trigonal BaYO(BO3) (P3_121, no. 152) was studied in ML-r2SCAN meta-GGA, where its estimated bandgap equals 4.6 eV.